Estimated by a model fitted to DFT

Q: What does ML-r2SCAN+rVV10 give for Y2C(0001) deposited on Na2Se(111) (remark: this method failed a lab check: work of separation)?
A: The work of separation W_sep is 0.46 J/m2.

Q: What does ML-r2SCAN+rVV10 give for Na2S(111) deposited on TiO2(101) (P42/mnm)?
A: The work of separation W_sep is 0.42 J/m2.

Task: estimate the ML-r2SCAN+rVV10 result for PtTe(0001) deposited on Cu3Sn(001).
Answer: work of separation W_sep 0.77 J/m2

Q: What does ML-r2SCAN+rVV10 give for ThRh3(100) deposited on MgCu2(111)?
A: The work of separation W_sep is 3.89 J/m2.